# Values estimated by a neural network for real and hypothetical materials

Within ML-r2SCAN+rVV10, Pnma CaZrO3(001) on Pm-3m BaSnO3(110) is found to have a shortest distance across of 2.04 Å.
Within ML-r2SCAN+rVV10, C12H22N2O2S2 (space group P-1) is found to have a highest phonon frequency of 3292 cm-1.
Within ML-r2SCAN+rVV10, Te<sub>13</sub>H<sub>9</sub>FOS (space group P2<sub>1</sub>, monoclinic) is found to have a volume of 23.4 Å³/atom.
CaRhSnO4F (space group C2/c) was studied in ML-DFT-HSE06, where its refractive index equals 2.01.
Within ML-DFT-r2SCAN, MgSiN2 (space group P63/mmc) is found to have an electron mass (along c) of 0.40 m_e.
Rh<sub>3</sub>CuAl (space group Cmcm, orthorhombic) was studied in ML-DFT-r2SCAN, where its lowest plasma frequency equals 2.55 eV.
Within ML-DFT-r2SCAN, the (111) surface of Mg(NbO3)2 (space group Pa-3) is found to have a predicted gap at face of 3.11 eV.
Cu2 Ga2 Tm1 (space group I4/mmm) was studied in ML-DFT-r2SCAN, where its Poisson ratio equals 0.338.
TiPt<sub>7</sub>Ge<sub>2</sub> (space group I4/mmm, tetragonal) was studied in ML-DFT-r2SCAN, where its elastic constant (C66) equals 122.6 GPa.
Within ML-HSE06 with spin–orbit coupling, the interface of CdS<sub>1−x</sub>Te<sub>x</sub> (x = 0.25) with InAs<sub>1−x</sub>P<sub>x</sub> (x = 0.1875), strained to GaSb (001) is found to have a predicted second layer's gap of 0.414 eV.
Within ML-DFT-r2SCAN, GeAlP2S6 (space group Fdd2) is found to have a vibrational free energy (298 K) of 6 meV/atom.
La6Ge2PSe3 (space group C2/m) was studied in ML-r2SCAN+rVV10, where its cohesive energy with spin-orbit coupling equals 5.53 eV/atom.
BaMg21In2Sn12 (space group Pm) was studied in ML-DFT-r2SCAN, where its predicted band gap with spin-orbit coupling equals 0.01 eV.
CaVO<sub>2</sub>(PO<sub>4</sub>) (space group P2<sub>1</sub>/c, monoclinic) was studied in ML-DFT-HSE06, where its reflectance below the gap equals 0.087.
Ca3NpO4 (space group P63mc) was studied in ML-r2SCAN+U, where its density equals 5.87 g/cm³.
Within ML-DFT-r2SCAN, YPd4 (space group Imma) is found to have a reflectance (550 nm) of 52.0 %.